Estimates from a network trained on simulations for real and hypothetical materials.

ML-r2SCAN+rVV10 predicts that H27C5S9N10Cl6 (P2/c, No. 13) has a hole eff. mass of 7.8 mₑ. ML-r²SCAN gives La3GaGe2B4O16 (P-1, No. 2) a bulk elastic modulus of 151 GPa. ML-r2SCAN+rVV10 with HSE06 band edges predicts that a film of Ba (110) on LiCl (001) has a Schottky barrier height for electrons of 1.78 eV. ML-GGA-PBEsol gives NbCuSi2 (P4/nmm, No. 129) an electrical resistivity at 300 K of 24.7 μΩ·cm. ML-r²SCAN predicts that Ti2Rh3Zn (P2/m, No. 10) has an intraband plasma frequency of 3.32 eV. ML-r²SCAN gives a-Mn71B22Hf7 (remark: a learned potential made the glass) a ΔEf of 0.06 eV per atom. ML-r²SCAN predicts that ScVCo2Sn28 (R3, No. 146) has a predicted band-gap energy of 0.00 eV. ML-r²SCAN gives TiCr2 on α-Ga2O3 (0001) an interfacial energy γ of -3.27 J m-2. ML-r2SCAN+rVV10 gives a film of Tl (0001) on Ta2O5 (111) (remark: this method failed a lab check) an interfacial cleavage energy of 0.45 J m-2. ML-r2SCAN+rVV10 with HSE06 band edges predicts that Bi (01-12) on AgInSe2 (101) (remark: this method failed a lab check) has a Schottky barrier height for electrons of -0.04 eV. ML-HSE predicts that BeSiO3 (P4_2/mnm, No. 136) has a predicted band-gap energy of 7.64 eV. ML-r2SCAN with HSE06 band edges gives RhGe on GaN(000-1) (remark: this method failed a lab check) a Schottky barrier height for electrons of 1.10 eV. ML-r²SCAN predicts that melt-quenched amorphous SiO2-Al2O3-TiO2 (18.3 mol% Al2O3 and 11.8 mol% TiO2, balance SiO2) (remark: a learned potential made the glass) has a predicted electronic gap counting tail states of 3.18 eV. ML-r²SCAN gives melt-quenched amorphous ZnO-SnO2-In2O3-WO3 (25.8 mol% SnO2, 12.4 mol% In2O3 and 4.5 mol% WO3, balance ZnO) (remark: a learned potential made the glass) a static relative permittivity of 15.3. ML-r2SCAN+rVV10 predicts that Pb2MgI6 (C2/m, No. 12) has a hole eff. mass of 1.19 mₑ. ML-r2SCAN+rVV10 with HSE06 band edges predicts that Cd(0001) on KCl(110) (rock salt structure) has a Schottky barrier height for electrons of 2.63 eV. ML-r2SCAN+rVV10 predicts that Tl9NdTe6 (Pc, No. 7) (remark: without LO-TO splitting) has a highest Γ-point phonon frequency of 126 cm^-1. ML-r2SCAN+rVV10 gives I4/mmm Ca4As2O(101) on Fd-3m Ge(111) (remark: this method failed a lab check) a work of separation (WoS) of 1.35 J m-2. ML-r²SCAN predicts that amorphous Al2O3 covered by largely disordered LuW, with 7 O/nm² at the interface (remark: a learned potential made the glass; this method failed a lab check) has an effective gate work function φm,eff of 3.25 eV. ML-r²SCAN gives a-SiO2/(U,Pr)Ox/a-HfO2 (U:Pr = 75:25 in the interlayer) (remark: a learned potential made the glass; this method failed a lab check; the HfO2 is largely crystalline) a threshold voltage shift of -0.248 V. ML-HSE gives Na2PuF6 (P-31m, No. 162) a predicted band-gap energy of 3.92 eV. ML-r2SCAN+rVV10 with HSE06 band edges predicts that ZnTe (110)/CaCO3 (21-34) has a VBM of ZnTe relative to CaCO3 of 2.90 eV. ML-r2SCAN with HSE06 band edges predicts that Mg2Er on InGaP2 (001) (remark: this method failed a lab check; 4f levels left out) has a Schottky barrier height for electrons of 0.51 eV. ML-r2SCANh predicts that CsNa2In2GaTe6 (Pmc21) (remark: without LO-TO splitting) has a highest Γ-point phonon frequency of 233 cm^-1. ML-r2SCAN+rVV10 predicts that monolayer antimonene on IrO2(110) has a work of adhesion W_adh for rigid separation of 2.43 J m-2. ML-r²SCAN gives Mg3CdSnO6 (C2/c, No. 15) a mean κ_lat at room temperature with no phonon–isotope scattering (r2SCAN phonon BTE) of 7.4 W/(m·K). ML-r²SCAN predicts that YZn3 on 3C-SiC (110) has an interfacial energy γ of 1.99 J m-2. an ML model of the study of a defect (r2SCAN+rVV10, against HSE06's band edges) gives a Te atom occupying an I lattice site (Te_I) in sodium tetraiodoaluminate (Pnma, No. 62) (remark: further charges may be stable) a defect formation enthalpy at mid-gap EF under the growth conditions most favourable to the defect of 0.98 eV. ML-r2SCAN+rVV10 predicts that Se (10-10) on FeAs2 (101) (remark: this method failed a lab check) has a work of separation (WoS) of 1.09 J m-2. ML-r²SCAN gives a dilute In solute in Mg (Fm-3m) an enthalpy of solution from the pure element of -0.32 eV. ML-HSE06 + SOC predicts that the Hg0.5Zn0.3125Mg0.1875Te/Hg0.3125Zn0.6875Te interface, strained to ZnTe (001) (remark: this method failed a lab check) has a VBM of Hg0.5Zn0.3125Mg0.1875Te relative to Hg0.3125Zn0.6875Te of 0.02 eV. ML-r²SCAN gives BaYZr2Re4 (C222, No. 21) a modulus of rigidity (G) of 37.9 GPa.